According to ML-DFT (r2SCAN), DyYZr4F22 (C2221) has an equivalent Debye temperature for the first phonon frequency moment of 550 K.